Machine-learning estimates, not calculations

We ran estimated r2SCAN+rVV10 on TaNi3(001) (Pmmn) with a Ta2Si(112) (I4/mcm) overlayer and found that its separation work is 4.97 J m⁻².

We ran estimated r2SCAN+rVV10 on P-3m1 Ba3MgNb2O9(11-20) on Fd-3m C(110) and found that its separation work is 1.7 J m⁻².

We ran estimated r2SCAN+rVV10 on TiGa3(112) (I4/mmm) with an YIr2(100) (Fd-3m) overlayer and found that its separation work is 3.75 J m⁻².

When BaTiO3(100) (P4mm) with an AgCl(100) (Fm-3m) overlayer is calculated with estimated r2SCAN+rVV10, the separation work is 1.16 J m⁻².